Machine-learning estimates, not calculations

monoclinic HfO2, Be_Hf-V_Hf complex by ML-predicted HSE06 (remark: shallow levels aren't counted) → E(-4/-5) − E_VBM 2.81 eV